ML estimates (not simulated directly):

When Fm-3m YSe(100) on I-42d AgGaTe2(110) is calculated with ML-r²SCAN+rVV10 with HSE06 band edges (remark: this method failed a lab check), the ΦBn is 0.4 eV.
When rhombohedral NaRhO2(0001) with a rutile RuO2(100) overlayer is calculated with ML-r²SCAN+rVV10 with HSE06 band edges (remark: this method failed a lab check), the ΦBn is 2.2 eV.
When P63/mmc Ti2AlN(0001) on F-43m CdTe(100), fit 2 is calculated with ML-r²SCAN+rVV10 with HSE06 band edges (remark: this method failed a lab check), the ΦBn is 0.3 eV.
We ran ML-r²SCAN+rVV10 with HSE06 band edges on trigonal SrMg2Sb2(0001) with a fcc Ag(111) overlayer (remark: this method failed a lab check) and found that its ΦBn is 0.6 eV.
We ran ML-r²SCAN+rVV10 with HSE06 band edges on P-3m1 TiTe2(0001) on Fm-3m Cs2ZrCl6(100) (remark: this method failed a lab check) and found that its ΦBn is 3.0 eV.
We ran ML-r²SCAN+rVV10 with HSE06 band edges on rhombohedral RbIO3(11-20) with a fcc Cu(110) overlayer (remark: this method failed a lab check) and found that its ΦBn is 0.7 eV.
We ran ML-r²SCAN+rVV10 with HSE06 band edges on monoclinic AlNbO4(110) with a hexagonal Ru(10-10) overlayer (remark: this method failed a lab check) and found that its ΦBn is 1.3 eV.
When I41md TaAs(101) on R-3m GeSb2Te4(0001) is calculated with ML-r²SCAN+rVV10 with HSE06 band edges (remark: this method failed a lab check), the ΦBn is 0.0 eV.
When tetragonal SnO2(100) with a cubic CoSi(110) overlayer is calculated with ML-r²SCAN+rVV10 with HSE06 band edges (remark: this method failed a lab check), the ΦBn is -0.3 eV.
When rhombohedral GeSb2Te4(0001) with a delafossite PtCoO2(01-12) overlayer is calculated with ML-r²SCAN+rVV10 with HSE06 band edges (remark: this method failed a lab check), the ΦBn is 0.0 eV.
We ran ML-r²SCAN+rVV10 with HSE06 band edges on I4/mmm Gd2BiO2(001) on P-4m2 InGaP2(112) [zincblende (110)] (remark: this method failed a lab check; 4f levels left out) and found that its ΦBn is 0.9 eV.
When Fd-3m YPt2(100) on R-3m GeSb2Te4(0001) is calculated with ML-r²SCAN+rVV10 with HSE06 band edges (remark: this method failed a lab check), the ΦBn is 0.1 eV.
When Pnma Ni2Ge(100) on I41/amd HfSiO4(110) is calculated with ML-r²SCAN+rVV10 with HSE06 band edges (remark: this method failed a lab check), the ΦBn is 2.4 eV.
We ran ML-r²SCAN+rVV10 with HSE06 band edges on Pm-3m MgAg(100) on P21/m HfSe3(001) (remark: this method failed a lab check) and found that its ΦBn is 0.2 eV.
When tetragonal SrWO4(101) with a fcc Cu(111) overlayer is calculated with ML-r²SCAN+rVV10 with HSE06 band edges (remark: this method failed a lab check), the ΦBn is 2.3 eV.
When tetragonal GeO2(100) with a monoclinic TaAs2(100) overlayer is calculated with ML-r²SCAN+rVV10 with HSE06 band edges (remark: this method failed a lab check), the ΦBn is 0.1 eV.
We ran ML-r²SCAN+rVV10 with HSE06 band edges on P213 CoSi(110) on P-3m1 HfS2(0001) (remark: this method failed a lab check) and found that its ΦBn is 0.3 eV.
When Fm-3m Ag(110) on Fm-3m RbCl(100) is calculated with ML-r²SCAN+rVV10 with HSE06 band edges (remark: this method failed a lab check), the ΦBn is 2.2 eV.
We ran ML-r²SCAN+rVV10 with HSE06 band edges on monoclinic ZrO2(11-1) with a cubic Ir3Ge7(100) overlayer (remark: this method failed a lab check) and found that its ΦBn is 1.4 eV.
We ran ML-r²SCAN+rVV10 with HSE06 band edges on Cmcm TiSi2(001) on Cmcm BaPdS2(110) (remark: this method failed a lab check) and found that its ΦBn is 0.1 eV.
When Ca3Zr2O8(0001) [R-3m] with a cubic Fe3O4(111) overlayer is calculated with ML-r²SCAN+rVV10 with HSE06 band edges (remark: this method failed a lab check), the ΦBn is 1.9 eV.
We ran ML-r²SCAN+rVV10 with HSE06 band edges on orthorhombic Al4CO4(110) with a Td-WTe2(001) overlayer (remark: this method failed a lab check) and found that its ΦBn is 2.9 eV.
We ran ML-r²SCAN+rVV10 with HSE06 band edges on cubic CaS(100) with a bcc W(111) overlayer, lattice match 2 (remark: this method failed a lab check) and found that its ΦBn is 0.5 eV.
When cubic InSb(110) with a tetragonal W5Si3(110) overlayer is calculated with ML-r²SCAN+rVV10 with HSE06 band edges (remark: this method failed a lab check), the ΦBn is -0.3 eV.